# Estimates from a network trained on simulations (not simulated directly)

CaSb2O6 in #162, Mn atom occupying a Ca lattice site (Mn_Ca), under the most favorable growth conditions for the defect
functional: ML-r2SCAN with HSE06 band edges
remark: further charges may be stable
formation energy in the +1 charge state with the Fermi level at the valence band maximum: -1.4 eV